Machine-learning estimates, not calculations

ML-predicted r2SCAN+rVV10 predicts that ruthenium diphosphide (010) deposited on tellurium trioxide (01-12) has a work of separation of 3.1 J/m².
ML-predicted r2SCAN+rVV10 predicts that Pnnm PtO2(110) on Fm-3m LiH(100) has a work of separation of 2.19 J/m².
ML-predicted r2SCAN+rVV10 gives LaRh2(100) deposited on BaNb4O6(100) a work of separation of 2.81 J/m².
ML-predicted r2SCAN+rVV10 gives Fm-3m Cu(111) on Fm-3m K2PdCl6(111) (remark: this method failed a lab check: work of separation) a work of separation of 1.27 J/m².
ML-predicted r2SCAN+rVV10 predicts that arsenic(0001) deposited on KYS2(10-14) (remark: this method failed a lab check: work of separation) has a work of separation of 0.34 J/m².
ML-predicted r2SCAN+rVV10 predicts that PdCu3(110) deposited on yttrium orthoferrite (100) (remark: this method failed a lab check: work of separation) has a work of separation of 2 J/m².
ML-predicted r2SCAN+rVV10 predicts that iron carbide (010) deposited on TmAu(110) has a work of separation of 3.08 J/m².
ML-predicted r2SCAN+rVV10 predicts that Fd-3m TiW(111) [bcc (111)] on P63/mmc Ti2AlN(0001) has a work of separation of 4.58 J/m².